# Machine-learning estimates (not simulated directly)

ML-r²SCAN run on SrNa2O2 in I41/amd, neutral O vacancy, O-rich finished: defect formation enthalpy ΔH_f = 5.84 eV
ML-r²SCAN run on platinum oxide Pt₅O₄ in P2₁/c, monoclinic, neutral point defect Va_O, O-rich finished: defect formation enthalpy ΔH_f = 2.11 eV
ML-r²SCAN run on intermetallic YPtPd in Pnma, orthorhombic, neutral point defect Va_Y, Y-rich finished: defect formation enthalpy ΔH_f = 4.38 eV
ML-r²SCAN run on intermetallic NbRu in Pm3̄m, cubic, neutral point defect Va_Nb, Nb-rich finished: defect formation enthalpy ΔH_f = 0.91 eV
ML-r²SCAN run on Cu30CdZnO32 in P4/mmm, neutral Zn vacancy, Zn-rich finished: defect formation enthalpy ΔH_f = 4.01 eV
ML-r²SCAN run on intermetallic NiPt₆Ga₂ in C2/m, monoclinic, neutral point defect Va_Ni, Ni-rich finished: defect formation enthalpy ΔH_f = 0.75 eV
ML-r²SCAN run on yttrium manganese germanide Y₃Mn₄Ge₄ in Immm, orthorhombic, neutral point defect Va_Ge, Ge-rich finished: defect formation enthalpy ΔH_f = 2.90 eV
ML-HSE run on MoO3 in I222, neutral O vacancy, O-rich finished: defect formation enthalpy ΔH_f = 2.71 eV
ML-r²SCAN run on lutetium oxyfluoride (LuOF) in Pmna, orthorhombic, neutral point defect Va_F, F-rich finished: defect formation enthalpy ΔH_f = 6.97 eV
ML-r²SCAN run on Hf₄SiN₂ in Cmcm, orthorhombic, neutral point defect Va_N, N-rich finished: defect formation enthalpy ΔH_f = 3.74 eV
ML-r²SCAN run on intermetallic PdAuZn in Cm, monoclinic, neutral point defect Va_Au, Au-rich finished: defect formation enthalpy ΔH_f = 0.94 eV
ML-r²SCAN run on francium barium strontium fluoride Fr₄BaSr₅F₁₆ in P2₁/c, monoclinic, neutral point defect Va_F, F-rich finished: defect formation enthalpy ΔH_f = 6.40 eV
ML-r2SCAN+rVV10 run on lithium palladium oxide LiPd₄O₅ in P4₂/m, tetragonal, neutral point defect Va_O, O-rich finished: defect formation enthalpy ΔH_f = 2.97 eV
ML-r2SCAN+rVV10 run on spinel Y₂MgTe₄, neutral point defect Va_Te, Te-rich finished: defect formation enthalpy ΔH_f = 3.80 eV
ML-r2SCAN+rVV10 run on zinc selenide (ZnSe) in F4̄3m, cubic, neutral point defect Va_Zn, Zn-rich finished: defect formation enthalpy ΔH_f = 3.74 eV
ML-r²SCAN run on SrNbO3 in Pm-3m, neutral O vacancy, O-rich finished: defect formation enthalpy ΔH_f = 6.55 eV
ML-r²SCAN run on indium magnesium nitride InMg₄N₃ in P6₃/mmc, hexagonal, neutral point defect Va_In, In-rich finished: defect formation enthalpy ΔH_f = 0.71 eV
ML-r²SCAN run on intermetallic Ba₃W₃Zn in Imm2, orthorhombic, neutral point defect Va_Zn, Zn-rich finished: defect formation enthalpy ΔH_f = 1.08 eV
ML-r²SCAN run on LaRh(BO₃)₂ in R3̄, rhombohedral, neutral point defect Va_O, O-rich finished: defect formation enthalpy ΔH_f = 4.79 eV
ML-r²SCAN run on SbTe₃O₈ in R3c, rhombohedral, neutral point defect Va_O, O-rich finished: defect formation enthalpy ΔH_f = 1.47 eV
ML-r²SCAN run on intermetallic YZnTi in P6₃/mmc, hexagonal, neutral point defect Va_Y, Y-rich finished: defect formation enthalpy ΔH_f = 2.38 eV
ML-r²SCAN run on NbCo3 in Pm-3m, neutral Co vacancy, Co-rich finished: defect formation enthalpy ΔH_f = 1.77 eV
ML-r2SCAN+rVV10 run on cesium iridium sulfide CsIr₅S₈ in C2/m, monoclinic, neutral point defect Va_Ir, Ir-rich finished: defect formation enthalpy ΔH_f = 1.70 eV
ML-r²SCAN run on calcium zirconate (CaZrO₃) in R3̄, rhombohedral, neutral point defect Va_Ca, Ca-rich finished: defect formation enthalpy ΔH_f = 10.50 eV